None of the values below was calculated or measured; each is a machine-learned estimate of what the named method would yield. Some random noise has been added.

With ML-estimated HSE06, the defect-defect binding energy for the Ge_Si substitutional defect as a nearest neighbour of the Ni_Si substitutional defect in Si (Fd-3m) (remark: all defects neutral) is -0.2 eV.
When the defect formed when the Ce vacancy captures Hf at an interstitial site in fluorite CeO2 is treated with ML-estimated HSE06, the binding energy (energy released when two neutral defects form a neutral pair) is about 8.92 eV.
Note on the NbO (relaxed from COD 1010410)/Si(111) interface with an interstitial Ag atom (remark: an idealized interface): best-site segregation energy (interface minus semiconductor interior) with ML-estimated r2SCAN is -1.7 eV.
The short answer is that the ML-estimated HSE06 binding energy for ZnTe in which an empty Zn lattice site has captured the H_i defect (remark: all defects neutral) is 3.3 eV.
ML-estimated HSE06 pair stabilization energy (energy saved by combining two neutral defects into a neutral complex) for Y on the Ge sublattice with interstitial S as its nearest neighbour in SiGe, ordered as zinc blende (the real alloy is random): about 2.52 eV.
[ML-estimated HSE06] The pair dissociation energy (energy needed to split the neutral pair into isolated neutral defects) for germanium with Zn on the Ge sublattice sitting right next to N substituting for Ge is 1.49 eV.
In ML-estimated HSE06, the defect-pair binding energy associated with a defect pair in Ge (Fd-3m) with Pt occupying one Ge site next to a substitutional B atom (remark: all defects neutral) is about -0.1 eV.
Note that the ML-estimated HSE06 pair binding energy for the nearest-neighbour pair of Nb on the Ge sublattice and Cu at an interstitial site in rutile GeO2 (remark: all defects neutral) is 0.1 eV.
The neutral-pair binding energy that ML-estimated HSE06 assigns to one S atom in place of a host O atom and substitutional Bi on the In site on neighbouring sites in In2O3 (Ia-3) is 0.18 eV.
The ML-estimated HSE06 data give the interstitial binding energy (relative to the existing neutral cluster and a distant neutral interstitial, positive if bound) for the Al interstitial held at the vacancy-dopant cluster PV in Si (Fd-3m) as about 5.80 eV.
Checked the ML-estimated r2SCAN film-substrate work of separation (including relaxation, with the impurity remaining on the surface where it is more stable) for Ti(0001) bonded to bismite-type Bi2O3(-101) with 9.9 C atoms per square nanometre in between (remark: not checked against measurements) and got 3.96 J/m².
The predicted stepwise interstitial binding energy for an extra Cl atom between lattice sites held at a vacancy with two B on neighbouring lattice sites in silicon (remark: all defects neutral), using ML-estimated HSE06, is about 5.0 eV.
At the ML-estimated HSE06 level, the interstitial-to-cluster binding energy for a single Na interstitial attached to a dopant-vacancy complex of composition N2V in silicon (remark: all defects neutral) is about 3.3 eV.
For a system consisting of an interstitial Ag atom sitting between the CoAl (CsCl type) film and the Si(001) surface (remark: an idealized interface), the ML-estimated r2SCAN solute segregation energy (energy with the dopant at its preferred interface site less that with it in the semiconductor) is about -2.0 eV.
